According to ML-r²SCAN, Zr2Ni2Os (P4/mbm) has an absorption cross section per unit volume of a small sphere in water from 400 to 700 nm of 11.2 μm²/μm³.

According to ML-r²SCAN, PdIr₉Zn₄Ta₅ (P2) has an absorption cross section per unit volume of a small sphere in water from 400 to 700 nm of 8.84 μm²/μm³.

According to ML-r²SCAN, Zn₂CaSrSi₂ (P3̄m1) has an absorption cross section per unit volume of a small sphere in water from 400 to 700 nm of 15.8 μm²/μm³.

According to ML-r²SCAN, MoSc₁₄Ta (P4/mmm) has an absorption cross section per unit volume of a small sphere in water from 400 to 700 nm of 19.2 μm²/μm³.

At the ML-r²SCAN level, Ag₅CuMg₆LaBa₈ (R3̄m) shows an absorption cross section per unit volume of a small sphere in water from 400 to 700 nm of 35.2 μm²/μm³.

At the ML-r²SCAN level, Sn₃Ca₂₁Se₂S₄N₆ (Cmmm) shows an absorption cross section per unit volume of a small sphere in water from 400 to 700 nm of 9.8 μm²/μm³.

According to ML-r²SCAN, Zn₈AuAg₄ (Pmm2) has an absorption cross section per unit volume of a small sphere in water from 400 to 700 nm of 11.5 μm²/μm³.

At the ML-r²SCAN level, Ho₅Ge₅Mo₅C₃N₂ (R3m) shows an absorption cross section per unit volume of a small sphere in water from 400 to 700 nm of 12.3 μm²/μm³.

At the ML-r²SCAN level, AuSn₂Ni₃Ga₂Al (P4̄2m) shows an absorption cross section per unit volume of a small sphere in water from 400 to 700 nm of 14.9 μm²/μm³.

According to ML-r²SCAN, Al₃Ge₈Pt₂₀ (P6/mmm) has an absorption cross section per unit volume of a small sphere in water from 400 to 700 nm of 12.9 μm²/μm³.

According to ML-r²SCAN, Hf₂AcN₃ (P3̄m1) has an absorption cross section per unit volume of a small sphere in water from 400 to 700 nm of 38.7 μm²/μm³.

At the ML-r²SCAN level, HfAu₂Sr (Cmcm) shows an absorption cross section per unit volume of a small sphere in water from 400 to 700 nm of 23.7 μm²/μm³.

According to ML-r²SCAN, Rh₂Sn₄AgZnBa (Pca2₁) has an absorption cross section per unit volume of a small sphere in water from 400 to 700 nm of 15.9 μm²/μm³.

According to ML-r²SCAN, Sc3AsP2 (P-3m1) has an absorption cross section per unit volume of a small sphere in water from 400 to 700 nm of 12.4 μm²/μm³.

According to ML-r²SCAN, Sc2MoTh3 (R-3m) has an absorption cross section per unit volume of a small sphere in water from 400 to 700 nm of 13.0 μm²/μm³.

According to ML-r²SCAN, In₄YBa₃ (P2/c) has an absorption cross section per unit volume of a small sphere in water from 400 to 700 nm of 23.3 μm²/μm³.

According to ML-r²SCAN, CdRh₃Ba₄ (Pmm2) has an absorption cross section per unit volume of a small sphere in water from 400 to 700 nm of 17.0 μm²/μm³.

At the ML-r²SCAN level, Pt₅Fe₂₄GaInBa (P4/nmm) shows an absorption cross section per unit volume of a small sphere in water from 400 to 700 nm of 15.9 μm²/μm³.

According to ML-r²SCAN, RhPdAl (P-62m) has an absorption cross section per unit volume of a small sphere in water from 400 to 700 nm of 16.6 μm²/μm³.

At the ML-r²SCAN level, Pt₂FeAlZr₄ (P3) shows an absorption cross section per unit volume of a small sphere in water from 400 to 700 nm of 14.0 μm²/μm³.

According to ML-r²SCAN, Nb₂ZrC₃ (Immm) has an absorption cross section per unit volume of a small sphere in water from 400 to 700 nm of 16.0 μm²/μm³.

According to ML-r²SCAN+rVV10, Rb₂Ba₃As₄ (C2/m) has an absorption cross section per unit volume of a small sphere in water from 400 to 700 nm of 7.54 μm²/μm³.

According to ML-r²SCAN, Al₅PdIrSr (Imm2) has an absorption cross section per unit volume of a small sphere in water from 400 to 700 nm of 22.0 μm²/μm³.

At the ML-r²SCAN level, GaGeSb (C2/m) shows an absorption cross section per unit volume of a small sphere in water from 400 to 700 nm of 6.78 μm²/μm³.

At the ML-r²SCAN level, Pd₄₉Tc₂In₇ZrMg₁₄ (P1) shows an absorption cross section per unit volume of a small sphere in water from 400 to 700 nm of 17.2 μm²/μm³.

According to ML-r²SCAN, CuMnMg (Imma) has an absorption cross section per unit volume of a small sphere in water from 400 to 700 nm of 18.7 μm²/μm³.

According to ML-r²SCAN, Ir₁₀CuCo₆MgBa (P2/c) has an absorption cross section per unit volume of a small sphere in water from 400 to 700 nm of 11.0 μm²/μm³.

According to ML-r²SCAN, Cu₆ScGeP₃ (P6̄) has an absorption cross section per unit volume of a small sphere in water from 400 to 700 nm of 13.4 μm²/μm³.

At the ML-r²SCAN level, Co₇Ag₅ (C2/m) shows an absorption cross section per unit volume of a small sphere in water from 400 to 700 nm of 17.4 μm²/μm³.

According to ML-r²SCAN, Ta2Mn6Si3GeRu3 (F-43m) has an absorption cross section per unit volume of a small sphere in water from 400 to 700 nm of 9.1 μm²/μm³.

According to ML-r²SCAN, Ni4NbSn2 (R-3m) has an absorption cross section per unit volume of a small sphere in water from 400 to 700 nm of 13.0 μm²/μm³.

At the ML-r²SCAN level, In₅Ag₁₂Y₂ (R3̄m) shows an absorption cross section per unit volume of a small sphere in water from 400 to 700 nm of 20.8 μm²/μm³.